{"formula": "K3AlAs2", "sg": "P-1", "case": "Al-on-As antisite (Al_As)", "xc": "ML-DD-RSH-CAM", "remark": "further charges may be stable", "transition level above valence band (+1/0) [eV]": 0.41}
{"formula": "HfV2Co", "sg": "P4mm", "case": "(102) surface plane", "xc": "ML-r2SCAN", "work function [eV]": 4.05}
{"formula": "ScNi on Ge(001)", "xc": "ML-r2SCAN with HSE06 band edges", "remark": "this method failed a lab check", "electron barrier [eV]": 0.26}
{"formula": "YAlNiIrAu", "sg": "P-62m", "case": "(21-31) surface plane", "xc": "ML-r2SCAN", "surface energy [J/m²]": 1.60}
{"formula": "ZnNSe4·H2Se", "sg": "C2/c", "xc": "ML-HSE06", "electronic permittivity": 5.55}
{"formula": "Cd(0001) on Li2CO3(001) (zabuyelite structure)", "xc": "ML-r2SCAN+rVV10", "remark": "this method failed a lab check", "work of separation [J/m²]": 0.32}
{"formula": "NbSe2/single-layer PbI2 contact", "xc": "ML-r2SCAN+rVV10", "unrelaxed work of separation [J/m²]": 0.20}
{"formula": "Y2Sc3Ga4As6PtAu6", "sg": "P-4m2", "case": "(211) surface plane", "xc": "ML-RPBE", "adsorption energy of O by RPBE [eV]": -0.62}